Surrogate-model predictions

estimated r²SCAN+rVV10 predicts that ScNiSb(110) (F4̄3m) grown on CdSnP₂(110) (I4̄2d) has a separation work of 2.16 J m-2.
estimated r²SCAN+rVV10 predicts that LaSe(100) (Fm3̄m) grown on YN(100) (Fm3̄m) (remark: this method failed a lab check: work of separation) has a separation work of 0.83 J m-2.
estimated r²SCAN+rVV10 predicts that TiB(001) (Pnma) grown on ScPt(110) (Pm3̄m) has a separation work of 3.27 J m-2.
estimated r²SCAN+rVV10 gives a film of La(001) on LaInO₃(001) (orthorhombic perovskite type) (remark: this method failed a lab check: a work of adhesion's change between two substrates) an ideal work of separation (W_sep) of 3.07 J m-2.
estimated r²SCAN+rVV10 predicts that Co(0001) (P6₃/mmc) grown on Sr₂Ru₃O₁₀(100) (C2/m) has a separation work of 1.96 J m-2.
estimated r²SCAN+rVV10 gives CuAu₃(111) (Pm3̄m) grown on Ag(110) (Fm3̄m) a separation work of 2.18 J m-2.
estimated r²SCAN+rVV10 gives Pnma Co2Si(100) on P-3m1 CaMg2Sb2(10-11) (remark: this method failed a lab check: work of separation) a separation work of 2.12 J m-2.
estimated r²SCAN+rVV10 gives P63/m Nb3S4(11-20) on Fm-3m TmN(100) (remark: this method failed a lab check: work of separation) a separation work of 1.1 J m-2.
estimated r²SCAN+rVV10 gives Co₂MnSn(100) (Fm3̄m) grown on CuAl₂(110) (I4/mcm) a separation work of 4.02 J m-2.
estimated r²SCAN+rVV10 gives InPO₄(112) (Cmcm) grown on NiSi₃P₄(100) (I4̄2m) a separation work of 0.73 J m-2.
estimated r²SCAN+rVV10 predicts that a film of Mg(0001) on NaTaO₃(001) (orthorhombic perovskite type) (remark: this method failed a lab check: a work of adhesion's change between two substrates) has an ideal work of separation (W_sep) of 0.84 J m-2.
estimated r²SCAN+rVV10 predicts that PdCoO₂(011̄2) (R3̄m) grown on Ga₂Te₅(121) (I4/m) (remark: this method failed a lab check: work of separation) has a separation work of 0.94 J m-2.
estimated r²SCAN+rVV10 gives Zr₂Ni(110) (I4/mcm) grown on Os(0001) (P6₃/mmc) a separation work of 5.03 J m-2.
estimated r²SCAN+rVV10 gives Pm-3m NiAl(110) on R-3m RbTbS2(10-14) (remark: this method failed a lab check: work of separation) a separation work of 0.92 J m-2.
estimated r²SCAN+rVV10 predicts that Cs₂PtC₂(101̄0) (P3̄m1) grown on CuCl(110) (F4̄3m) has a separation work of 0.47 J m-2.
estimated r²SCAN+rVV10 predicts that Sr₃BiN(110) (Pm3̄m) grown on Ba₂PbO₄(001) (I4/mmm) has a separation work of 1.09 J m-2.
estimated r²SCAN+rVV10 predicts that NbAu₂(112̄0) (P6/mmm) grown on YSi₂(112̄0) (P6/mmm) has a separation work of 2.64 J m-2.
estimated r²SCAN+rVV10 predicts that Fe(110) (Im3̄m) grown on BeTe(111)B (F4̄3m) (remark: this method failed a lab check: work of separation) has a separation work of 1.34 J m-2.
estimated r²SCAN+rVV10 predicts that Fm-3m TiN(100) on R-3m RbLuSe2(0001) (remark: this method failed a lab check: work of separation) has a separation work of 0.23 J m-2.
estimated r²SCAN+rVV10 predicts that ZnAl₂O₄(110) (Fd3̄m) grown on CsCl(110) (Pm3̄m) has a separation work of 0.6 J m-2.
estimated r²SCAN+rVV10 gives Cu₂ZnSnS₄(100) (I4̄) grown on InGaP₂(001) (P4̄m2) [zincblende (100)] a separation work of 1.15 J m-2.
estimated r²SCAN+rVV10 gives Ta₂Si(112) (I4/mcm) grown on ZrS(001) (P4/nmm) a separation work of 1.92 J m-2.
estimated r²SCAN+rVV10 predicts that YAlO₃(100) (Pnma) grown on HfO₂(100) (P4₂/nmc) has a separation work of 2.39 J m-2.
estimated r²SCAN+rVV10 predicts that MgCu₂(100) (Fd3̄m) grown on HoS(100) (Fm3̄m) has a separation work of 1.5 J m-2.
estimated r²SCAN+rVV10 gives Pt₂Te₃(0001) (R3̄m) grown on W(110) (Im3̄m) a separation work of 2.02 J m-2.
estimated r²SCAN+rVV10 gives CuAlO₂(101̄0) (P6₃/mmc) grown on SiS₂(010) (Ibam) a separation work of 0.24 J m-2.
estimated r²SCAN+rVV10 gives a film of Ti(0001) on CoSi(001) (FeSi type) (remark: this method has passed no lab check, and failed one on pairs that react) an ideal work of separation (W_sep) of 4.62 J m-2.
estimated r²SCAN+rVV10 predicts that YbHg(100) (Pm3̄m) grown on Nb(100) (Im3̄m) has a separation work of 2.66 J m-2.
estimated r²SCAN+rVV10 predicts that RuSb₂(010) (Pnnm) grown on CaSnO₃(011̄2) (R3̄) has a separation work of 0.75 J m-2.
estimated r²SCAN+rVV10 predicts that MgAg(100) (Pm3̄m) grown on CdS(100) (F4̄3m) (remark: this method failed a lab check: work of separation) has a separation work of 1.52 J m-2.
estimated r²SCAN+rVV10 predicts that V(110) (Im3̄m) grown on Cu₂GeTe₃(010) (Imm2) has a separation work of 2.46 J m-2.
estimated r²SCAN+rVV10 predicts that C2/m CoGe(100) on I4/mmm TiGa3(101) has a separation work of 3.13 J m-2.